# Predictions of a model fitted to DFT for real and hypothetical materials (not first-principles results)

[ML-DFT-r2SCAN] Cd3LuTi4N8 (Cmm2, orthorhombic): elastic shear modulus = 67 GPa
[ML-DFT-r2SCAN] GdMo2O5 (Pmmn): elastic shear modulus = 63 GPa
[ML-DFT-r2SCAN] LaSc2O4Pd (R-3m, rhombohedral): elastic shear modulus = 57 GPa
[ML-DFT-r2SCAN] YIr5As2 (I4/mmm, tetragonal): elastic shear modulus = 69 GPa
[ML-DFT-r2SCAN] LiCa4In4Al5Sn6N20 (Pc, monoclinic): elastic shear modulus = 65 GPa
[ML-DFT-r2SCAN] Mn2FeRhSi (P21): elastic shear modulus = 69 GPa
[ML-DFT-r2SCAN] CdNi2O4 (I41/amd): elastic shear modulus = 44.2 GPa
[ML-r2SCAN+rVV10] La2Ir2Si (C2/c, monoclinic): elastic shear modulus = 31.4 GPa
[ML-r2SCAN+U] EuAsO2Cl (Cm, monoclinic): elastic shear modulus = 19.3 GPa
[ML-DFT-r2SCAN] MgInF6 (R-3, rhombohedral): elastic shear modulus = 21.7 GPa
[ML-r2SCAN+rVV10] In2(FeF4)F (Cm): elastic shear modulus = 13.2 GPa
[ML-DFT-r2SCAN] Y3Zn2Al4 (P21/m, monoclinic): elastic shear modulus = 56 GPa
[ML-DFT-r2SCAN] BiPtSbO6 (P312, trigonal): elastic shear modulus = 65 GPa
[ML-DFT-r2SCAN] AcCo6Si11Os2 (P21/c): elastic shear modulus = 114 GPa
[ML-DFT-r2SCAN] La3Al5Ge8 (P-43m, cubic): elastic shear modulus = 32.9 GPa
[ML-r2SCAN+rVV10] ordered Sn0.25Ge0.5Si0.25 (I-42d, tetragonal): elastic shear modulus = 48.8 GPa